Estimates, from a fitted model

For each compound: ML-estimated forbidden gap [electron-volts]; ML-estimated Debye temperature [kelvins]; ML-estimated low-frequency dielectric constant
CoSbS<sub>4</sub>: 1.26 290 22.5
Sm<sub>3</sub>SnIn<sub>9</sub>S<sub>19</sub>: 1.45 270 26.4
As<sub>4</sub>Se<sub>3</sub>: 1.49 180 27.8
Ga(DyS<sub>2</sub>)<sub>2</sub>: 2.59 270 12.3
K<sub>9</sub>Bi<sub>13</sub>O<sub>24</sub>: 2.75 200 15.1
TlP2H5O7: 5.47 260 8.1
Ba<sub>0.92</sub>Sr<sub>0.08</sub>Br<sub>2</sub>O<sub>6</sub>: 5.40 230 7.4
V4.8NdAs0.2O14: 2.41 370 13.1